Surrogate-model predictions

{"formula": "BAs", "case": "Hf interstitial [0], zinc-blende", "xc": "estimated HSE06", "hopping barrier for long-range diffusion [eV]": 2.61}
{"formula": "ZnTe", "sg": "F-43m", "case": "Al(i) with charge +1, zinc-blende", "xc": "estimated HSE06", "long-range migration barrier [eV]": 0.96}
{"formula": "fluorite CaF2", "case": "Si_i with charge +4", "xc": "ML-estimated HSE06", "long-range migration barrier [eV]": 2.33}
{"formula": "rhombohedral LiTaO3", "case": "In interstitial, q = +3", "xc": "ML-HSE06", "migration barrier [eV]": 2.35}
{"formula": "ZnS", "case": "interstitial Ba with charge +2, zinc-blende", "xc": "ML-predicted HSE06", "energy barrier for diffusion (excluding formation) [eV]": 1}
{"formula": "quartz-type GeO2", "case": "interstitial B atoms with charge +3", "xc": "estimated r2SCAN", "migration barrier [eV]": 0.85}
{"formula": "polar orthorhombic HfO2", "case": "Sr in interstitial configuration, q = +2", "xc": "ML-estimated HSE06", "migration enthalpy [eV]": 2.02}
{"formula": "Si3N4", "sg": "P63/m", "case": "S migration by the vacancy mechanism, β-phase, on N's site, paired with a vacancy of N, charge 0", "xc": "ML-HSE06", "diffusion barrier [eV]": 5.32}
{"formula": "ZrO2", "sg": "P42/nmc", "case": "carbon migration by the interstitial mechanism, tetragonal, charge +4", "xc": "surrogate r2SCAN", "long-range migration barrier [eV]": 1.4}
{"formula": "TaC", "sg": "Fm-3m", "case": "Zr hopping via vacancies, rock-salt, on C's site, paired with a vacancy of C", "xc": "ML-estimated r2SCAN", "long-range migration barrier [eV]": 4.17}
{"formula": "germanium", "case": "Hf_i in charge state +1", "xc": "ML-estimated r2SCAN", "energy barrier for diffusion (excluding formation) [eV]": 1.86}
{"formula": "WC-type TaN", "case": "Li_Ta–V_Ta pair", "xc": "ML-predicted r2SCAN", "migration barrier [eV]": 2.79}
{"formula": "MgO", "case": "N in interstitial configuration with charge +3, rock-salt", "xc": "ML-predicted HSE06", "migration energy [eV]": 1.36}
{"formula": "Al2O3", "sg": "R-3c", "case": "interstitial C diffusion, corundum, charge +2", "xc": "ML-predicted r2SCAN", "kinetic barrier to long-range diffusion [eV]": 2.44}
{"formula": "3C-SiC", "case": "Co_Si–V_Si pair in the +1 charge state", "xc": "ML-r2SCAN", "migration enthalpy [eV]": 5.48}
{"formula": "TiO2", "sg": "P42/mnm", "case": "Ni interstitial in the +4 charge state, rutile", "xc": "ML-estimated r2SCAN", "energy barrier for diffusion (excluding formation) [eV]": 1.26}